Cd0.5625Mg0.4375S0.5Se0.5/Zn0.25Mg0.75Se0.75Te0.25 heterostructure, coherently strained to (001)-oriented Zn0.625Cd0.375Se by ML-HSE06 + spin-orbit coupling (remark: this method failed a lab check) → valence band offset ΔE_v (positive if lower in Zn0.25Mg0.75Se0.75Te0.25) -0.58 eV